Surrogate-model predictions

Pnma CoB(001) on Pm-3m PdCu3(110) / ML-estimated r2SCAN+rVV10 / work of separation 3.7 J/m²
P6/mmm YSi2(11-20) on I-42d CuAlTe2(110) / ML-estimated r2SCAN+rVV10 (remark: this method failed a lab check: work of separation) / work of separation 0.6 J/m²
cubic Nb3Al2C(100) deposited on tetragonal tungsten monoboride (001) / ML-estimated r2SCAN+rVV10 / work of separation 4.1 J/m²
vanadium(110) coating on silica(0001) (quartz type) / ML-estimated r2SCAN+rVV10 (remark: this method failed a lab check: a work of adhesion's change between two substrates) / work of separation 0.3 J/m²
Fd-3m LaPt2(110) on Cc Cu2SnS3(010) / ML-estimated r2SCAN+rVV10 (remark: this method failed a lab check: work of separation) / work of separation 2.4 J/m²
hexagonal molybdenum phosphide (10-10) deposited on cubic cadmium telluride (100) / ML-estimated r2SCAN+rVV10 (remark: this method failed a lab check: work of separation) / work of separation 0.7 J/m²
hexagonal ZrNi3(0001) deposited on hexagonal Ta2AlC(0001) / ML-estimated r2SCAN+rVV10 / work of separation 5 J/m²
cubic holmium monotelluride (100) deposited on bct indium(101) / ML-estimated r2SCAN+rVV10 / work of separation 1 J/m²
tetragonal Y2BiO2(103) deposited on orthorhombic nickel germanide (101) / ML-estimated r2SCAN+rVV10 / work of separation 1.5 J/m²
rhombohedral diyttrium carbide (0001) deposited on body-centered cubic vanadium(110) / ML-estimated r2SCAN+rVV10 / work of separation 2.8 J/m²
cubic holmium monotelluride (100) deposited on orthorhombic strontium zirconate (101) / ML-estimated r2SCAN+rVV10 (remark: this method failed a lab check: work of separation) / work of separation 1.4 J/m²
fcc copper(100) deposited on hexagonal sodium phosphide (0001) / ML-estimated r2SCAN+rVV10 (remark: this method failed a lab check: work of separation) / work of separation 1.1 J/m²
tetragonal manganese(II) fluoride (110) deposited on hexagonal cadmium selenide (10-10) / ML-estimated r2SCAN+rVV10 / work of separation 0.6 J/m²
tetragonal pentaniobium trisilicide (100) deposited on tetragonal cobalt distannide (101) / ML-estimated r2SCAN+rVV10 / work of separation 2.8 J/m²
P63/mmc ZrNi3(10-10) on Fm-3m Th(110) / ML-estimated r2SCAN+rVV10 / work of separation 3.7 J/m²
Pnma PtSi(011) on Pnma Co2Si(100) / ML-estimated r2SCAN+rVV10 / work of separation 3.8 J/m²
cubic cobalt(II,III) oxide (100) deposited on orthorhombic zinc monoantimonide (100) / ML-estimated r2SCAN+rVV10 / work of separation 2.2 J/m²
hexagonal holmium(0001) deposited on tetragonal titanium hydride (101) / ML-estimated r2SCAN+rVV10 / work of separation 2.4 J/m²
orthorhombic tungsten ditelluride (001) deposited on cubic HoTl(100) / ML-estimated r2SCAN+rVV10 / work of separation 1.6 J/m²
tetragonal indium bismuthide (001) deposited on rhombohedral gallium oxide (10-11) / ML-estimated r2SCAN+rVV10 (remark: this method failed a lab check: work of separation) / work of separation 0.6 J/m²
osmium(0001) coating on Y-ended aluminium diboride-type yttrium diboride (0001) / ML-estimated r2SCAN+rVV10 (remark: this method has passed no lab check, and failed one on pairs that react) / work of separation 3.9 J/m²
Nowotny–Juza lithium zinc nitride (110) deposited on rhombohedral aluminum fluoride (10-14) / ML-estimated r2SCAN+rVV10 / work of separation 1.8 J/m²
trigonal BaMg2Bi2(0001) deposited on tetragonal Ca3BN3(110) / ML-estimated r2SCAN+rVV10 / work of separation 1.4 J/m²
Al3Sc(111) coating on alumina(01−12) (corundum type) / ML-estimated r2SCAN+rVV10 (remark: this method failed a lab check: a work of adhesion's change between two substrates) / work of separation 1.3 J/m²